Surrogate-model predictions (not first-principles results):

We ran ML-HSE06 + spin-orbit coupling on the InGaAs (In content 31.25%)/Zn₀.₃₁₂₅Cd₀.₄₃₇₅Mg₀.₂₅S interface, pseudomorphic on GaAs(001) (remark: this method failed a lab check) and found that its electron barrier from the first layer into the second is 0.21 eV.

We ran ML-r2SCAN meta-GGA on Cu4Zn3V (P4/mmm) and found that its formation energy is -0.04 eV/atom.

We ran ML-r2SCAN meta-GGA on Ti2VSbN (Cmcm) and found that its predicted band gap is 0.00 eV.

We ran ML-r2SCAN meta-GGA on SrRhAuSi₂ (I4̄m2) and found that its shear modulus is 45.9 GPa.